Machine-learning estimates, not calculations

Al hopping between interstitial positions in ZrSiO₄ (I4₁/amd, tetragonal) (zircon-type, singly positive) was studied in ML-estimated HSE, where its migration barrier equals 1.22 eV.